Formula	Space group	Theory	Remark	Highest zone-center phonon frequency [cm⁻¹]
cementite-type tricobalt carbide	-	ML-r2SCAN	without LO-TO splitting	617
GdY3O6	Cccm	ML-r2SCANh	without LO-TO splitting	629
Sr2InBiS5	Cmc2_1	ML-r2SCAN	without LO-TO splitting	347
CuBeGaSe3	Cc	ML-r2SCAN	without LO-TO splitting	509
CsRbSn2O3	R-3m	ML-r2SCAN	without LO-TO splitting	653
KNaCaNbAs3	Pnma	ML-r2SCAN+rVV10	without LO-TO splitting	336
Ca4Pb3TiO12	I4mm	ML-HSE06	without LO-TO splitting	709
NaAlSe2	Fd-3m	ML-r2SCAN+rVV10	without LO-TO splitting	326
Ta3Ni2H3Pb4F30	P-1	ML-r2SCAN+rVV10	without LO-TO splitting	2546
Na3Li(CN2)2	R-3	ML-r2SCAN	without LO-TO splitting	2094
Ba3Cr2O6	I4/mmm	ML-r2SCAN	without LO-TO splitting	565
Ca2MoO4	Pbam	ML-r2SCAN	without LO-TO splitting	660